Neural-network predictions for real and hypothetical materials.

ML-r2SCAN meta-GGA predicts that (Ce,Gd)O_x-inserted amorphous SiO2/HfO2 at a cation dose of 10.9×10¹⁴ cm⁻² (50% Ce, 50% Gd) (remark: a learned potential made the glass; this method failed a lab check; the HfO2 is largely crystalline) has a threshold shift of -0.475 V.

ML-r2SCAN meta-GGA predicts that amorphous SiO2/HfO2 with an oxide layer of 50% Ce and 50% Pa (remark: a learned potential made the glass; this method failed a lab check; the HfO2 is largely crystalline) has a threshold shift of -0.417 V.

ML-r2SCAN meta-GGA gives amorphous SiO2/HfO2 with an oxide layer of 75% Y and 25% V (remark: a learned potential made the glass; this method failed a lab check; the HfO2 is largely crystalline) a threshold shift of -0.314 V.

ML-r2SCAN meta-GGA gives an amorphous SiO2–HfO2 dielectric stack incorporating a layer of Sm–Na–O with cation fractions of 50% Sm and 50% Na (remark: a learned potential made the glass; this method failed a lab check; the HfO2 is largely crystalline) a threshold shift of -1.117 V.

ML-r2SCAN meta-GGA gives amorphous SiO2/HfO2 with an oxide layer of 50% Al and 50% B (remark: a learned potential made the glass; this method failed a lab check; the HfO2 is largely crystalline) a threshold shift of 0.027 V.

ML-r2SCAN meta-GGA predicts that amorphous SiO2/HfO2 with an oxide layer of 75% Zr and 25% Ge (remark: a learned potential made the glass; this method failed a lab check; the HfO2 is largely crystalline) has a threshold shift of -0.095 V.

ML-r2SCAN meta-GGA gives an amorphous SiO2–HfO2 dielectric stack incorporating a layer of B–C–O with cation fractions of 75% B and 25% C (remark: a learned potential made the glass; this method failed a lab check; the HfO2 is largely crystalline) a threshold shift of -0.285 V.

ML-r2SCAN meta-GGA predicts that an amorphous SiO2–HfO2 dielectric stack incorporating a layer of Be–Sr–O with cation fractions of 75% Be and 25% Sr (remark: a learned potential made the glass; this method failed a lab check; the HfO2 is largely crystalline) has a threshold shift of -0.315 V.

ML-r2SCAN meta-GGA gives an amorphous SiO2/HfO2 gate stack with TbO_x dipole layer (remark: a learned potential made the glass; this method failed a lab check; the HfO2 is largely crystalline) a threshold shift of -0.410 V.

ML-r2SCAN meta-GGA predicts that an amorphous SiO2–HfO2 dielectric stack incorporating a layer of Ge–Pa–O with cation fractions of 75% Ge and 25% Pa (remark: a learned potential made the glass; this method failed a lab check; the HfO2 is largely crystalline) has a threshold shift of -0.129 V.

ML-r2SCAN meta-GGA gives amorphous SiO2/HfO2 with an oxide layer of 75% Sn and 25% Yb (remark: a learned potential made the glass; this method failed a lab check; the HfO2 is largely crystalline) a threshold shift of -0.052 V.

ML-r2SCAN meta-GGA gives an amorphous SiO2–HfO2 dielectric stack incorporating a layer of Sn–Th–O with cation fractions of 75% Sn and 25% Th (remark: a learned potential made the glass; this method failed a lab check; the HfO2 is largely crystalline) a threshold shift of -0.100 V.

ML-r2SCAN meta-GGA predicts that amorphous SiO2/HfO2 with an oxide layer of 50% Ag and 50% Y (remark: a learned potential made the glass; this method failed a lab check; the HfO2 is largely crystalline) has a threshold shift of -0.855 V.

ML-r2SCAN meta-GGA predicts that amorphous SiO2/HfO2 with an oxide layer of B, at 10.9×10¹⁴ cations/cm² (remark: a learned potential made the glass; this method failed a lab check; the HfO2 is largely crystalline) has a threshold shift of -0.140 V.

ML-r2SCAN meta-GGA gives (Be,As)O_x-inserted amorphous SiO2/HfO2 at a cation dose of 3.6×10¹⁴ cm⁻² (50% Be, 50% As) (remark: a learned potential made the glass; this method failed a lab check; the HfO2 is largely crystalline) a threshold shift of -0.074 V.

ML-r2SCAN meta-GGA predicts that amorphous SiO2/HfO2 with an oxide layer of 75% C and 25% Ca (remark: a learned potential made the glass; this method failed a lab check; the HfO2 is largely crystalline) has a threshold shift of -0.742 V.